| compound | symmetry | system | method | electron work function [eV] |
|---|---|---|---|---|
| YbTiPbW₃ | R3 | (01-12) facet | ML-r2SCAN | 3.71 |
| Ta2Sn | P63/mmc | (10-10) surface | ML-r2SCAN | 4.50 |
| V₇Pa₆Fe₂ | P2/m | (101) facet | ML-r2SCAN | 3.50 |
| MnZn | Pm-3m | (110) facet | ML-r2SCAN | 4.53 |
| CrNi₉Ge₂ | P4/mmm | (001) facet | ML-r2SCAN | 4.62 |
| Sc3BiSe2 | Immm | (105) surface | ML-r²SCAN+rVV10 | 3.33 |
| U₂Ru₅Bi | Pbam | (010) facet | ML-r2SCAN | 3.90 |
| ScCo₆Sn₆ | P6/mmm | (0001) facet | ML-r2SCAN | 4.70 |
| LaRhPd₄ | Pbam | (010) facet | ML-r2SCAN | 4.06 |
| Mg₂P | P312 | (11-20) facet | ML-r2SCAN | 3.21 |
| NbMoSb₂ | C2/m | (31-1) facet | ML-r2SCAN | 4.48 |
| TiNb5 | P-1 | (120) surface | ML-PBEsol | 4.54 |